A fitted model's guesses for known or invented materials (not calculations).

ML-HSE06 + SOC gives In0.625Ga0.375As0.9375P0.0625/In0.625Al0.375As0.625P0.375 on ZnTe(001) (remark: this method failed a lab check) a conduction band discontinuity ΔE<sub>c</sub> (positive if higher in the second layer) of 0.58 eV. ML-r2SCAN+rVV10 with HSE06 band edges predicts that V(110) on CeO2(111) (fluorite structure) has a φ<sub>Bn</sub> of 0.66 eV. ML-r2SCAN+U predicts that CsNpCr3F18 [P21/m] has a formation energy per atom of -2.96 eV atom⁻¹. ML-r2SCAN predicts that Zr<sub>3</sub>Cu<sub>4</sub>Si<sub>2</sub>O<sub>2</sub> [#221] has a G of 80 GPa. ML-r2SCAN+rVV10 gives amorphous Fe77O23 oxynitride with 77% N (remark: a learned potential made the glass) an energy of formation from the elements of -0.69 eV atom⁻¹. ML-r2SCAN+rVV10 predicts that NaSeH [Pcca] has an estimated energy gap of 3.07 eV. ML-r2SCAN gives the (113) surface of Fe2Ni5 [P4/mmm] a work function φ of 4.89 eV. ML-r2SCAN gives PdZn [#63] a formation energy per atom of -0.53 eV atom⁻¹.